At the ML-HSE06 with spin–orbit coupling level, the InAs–Al0.9375Ga0.0625As0.3125Sb0.6875 heterointerface grown on InP(001) (remark: this method failed a lab check) shows a VBO (first layer − the second layer) of -0.08 eV.

At the ML model of a learned potential level, a-Si21.4Al12.3Ta1.4O64.9 shows a dens. of 2.57 g/cm³.

According to ML-r2SCAN+rVV10, rhombohedral La3InSe6 [R3m] (at 300 K) has a κ_lat without phonon-isotope scattering of 1.34 W m⁻¹ K⁻¹.

At the ML-HSE06 hybrid DFT level, triclinic Na2SrCoO4 [P1] shows a predicted VBM–CBM gap of 3.01 eV.

At the ML-r2SCAN meta-GGA level, monoclinic VCr2Pd8 [C2/m] shows a plasma frequency of 2.32 eV.

According to ML-r2SCAN with HSE06 band edges, substitutional N on the O site in monoclinic BaBiO3 [P2_1/c] (in the growth that favours it most) (remark: further charges may be stable) has a formation energy with the Fermi level at midgap of 4.23 eV.

According to ML-r2SCAN+rVV10 with HSE06 band edges, the SiO2(101) [I-42d]/ZnGeO3(0001) [R-3] heterojunction has a VBO (film − the substrate) of -1.06 eV.

According to an ML model of a dielectric-dependent hybrid with spin–orbit coupling, the β-In0.5Al1.5O3–β-Ga2O3 heterointerface grown on β-Al1.25Ga0.75O3(010) (remark: this method failed a lab check) has a VBO (first layer − the second layer) of -0.17 eV.

At the ML-r2SCAN meta-GGA level, Tc in the Cu matrix (T = 450 K) shows a GB segregation free energy of -0.30 eV.

According to ML-r2SCAN meta-GGA, crystalline Hg3Ag in contact with amorphous Al2O3, interfacial oxygen 2 nm⁻² (remark: a learned potential made the glass; this method failed a lab check) has an EWF of 5.25 eV.

According to ML-r2SCAN meta-GGA, the (001) face of triclinic K2ZrTiTl2F12 [P1] has an E_surf of 0.16 J/m2.

According to ML-HSE06 hybrid DFT, a-Y20.6Ge19O43.5N16.9 (remark: a learned potential made the glass) has a predicted Eg (with band tails) of 3.87 eV.

At the ML-r2SCAN meta-GGA level, Ru and Ag on each other's sites in AgRu3 [P-3c1] (charge: 0) shows a close anti-site pair energy of 0.78 eV.

At the ML-r2SCAN+rVV10 level, a-Si24.2Al15.5O37.4N22.9 (remark: a learned potential made the glass) shows a dens. of 2.86 g/cm³.

According to ML-r2SCAN meta-GGA, rhombohedral LaPd3Al8 [R3m] has a B0 of 113 GPa.

According to ML-r2SCAN meta-GGA, a film of YNi on AlGaN2(10-10) has an interface energy E_int of -0.36 J/m2.